Wherever a method is named below, the value is a machine-learned estimate of what it would give, not a calculation or measurement. Some random noise has been added.

The ML-estimated HSE06 complex binding energy (sum of the two neutral formation energies minus that of the neutral pair) for a single Mg vacancy and one Sb atom in place of a host O atom on neighbouring sites in rock-salt MgO is 3.6 eV.
With the ML-estimated HSE06 functional, the binding energy (energy released when two neutral defects form a neutral pair) for the first-neighbour pair formed by the In-on-Zn substitution and the Mo_i defect in ZnTe (F-43m) works out to about 0.3 eV.
The ML-estimated HSE06 number for the association energy (energy released on pairing, with all species neutral) of O occupying one Te site next to the Ta_i defect in ZnTe is 2.0 eV.
With ML-estimated HSE06, the neutral-state binding energy for a defect pair in zinc-blende AlAs with Au on the Al sublattice next to the Zn_Al substitutional defect is 0.56 eV.
With exchange and correlation described by ML-estimated HSE06, the defect-pair binding energy (all species neutral, positive for attraction) for the first-neighbour pair formed by a vacancy on the Cu sublattice and the Te-on-O substitution in cuprite Cu2O is about 1.32 eV.
The ML-estimated HSE06 data give the neutral-state binding energy for a pair of adjacent defects in β-Si3N4 comprising interstitial Zn and substitutional Te on the N site as 0.0 eV.
The entry for a single F interstitial paired with one Bi atom in place of a host O atom at nearest-neighbour distance in bixbyite In2O3 records the ML-estimated HSE06 pairing energy (isolated neutral defects minus neutral pair, positive if bound) as 1.79 eV.
With the ML-estimated HSE06 functional, the pair binding energy (neutral charge states, negative if unbound) for wurtzite AlN containing interstitial H and the Li-on-Al substitution as nearest neighbours works out to 5.0 eV.
For reference, the ML-estimated HSE06 defect-pair binding energy (all species neutral, positive for attraction) for the Be monovacancy immediately neighbouring Te on the O sublattice in BeO is 6.88 eV.
The short answer is that the ML-estimated HSE06 binding energy (energy released when two neutral defects form a neutral pair) for the nearest-neighbour configuration of a single S atom replacing Te and substitutional Sn on the Zn site in ZnTe is 0.6 eV.
